Estimates for ideal, clean interfaces

Calculations on Pm-3m HfRu(111) on a Cmcm Nb2B3(111) substrate with surrogate r2SCAN+rVV10 yield an ideal work of separation (W_sep) of 4.22 J/m^2.
With surrogate r2SCAN+rVV10, we obtain for Fm-3m Cu(100) on a Cmce LaOS(111) substrate (remark: this method failed a lab check: work of separation) an ideal work of separation (W_sep) of 1.16 J/m^2.